{"compound": "AlSbP4Pd3Pt3", "space_group": "P31m, no. 157", "method": "ML-r2SCAN meta-GGA", "reflectance at a wavelength of 633 nm [%]": 54.6}
{"compound": "Ca2ZnSb2", "space_group": "Ibam, no. 72", "method": "ML-r2SCAN meta-GGA", "pressure coefficient of the band gap dE_g/dP [meV/GPa]": -50}
{"compound": "Sm8Pd7PbSb16", "space_group": "I-4m2, no. 119", "method": "ML-r2SCAN meta-GGA", "abs. cross section per particle volume (small sphere in water, 400–700 nm) [μm²/μm³]": 16.3}
{"compound": "argentic oxide", "space_group": "P4/nmm, no. 129", "method": "ML-r2SCAN+rVV10", "Debye temp. (from avg. phonon frequency) [K]": 514}
{"compound": "trizinc diarsenate", "space_group": "P21/c, no. 14", "method": "ML-r2SCAN meta-GGA", "hole density-of-states effective mass [m0]": 5.8}
{"compound": "SrZrPt4", "space_group": "F-43m, no. 216", "method": "ML-r2SCAN meta-GGA", "density of states at the Fermi energy [per eV per atom]": 0.515}
{"compound": "indium monoantimonide(11-20)", "space_group": "P63mc, no. 186", "method": "ML-r2SCAN+rVV10", "predicted surface band gap [eV]": 0.16}
{"compound": "Zr3PtNiAuAl3", "space_group": "P-6, no. 174", "method": "ML-r2SCAN meta-GGA", "elastic stiffness constant C12 [GPa]": 90}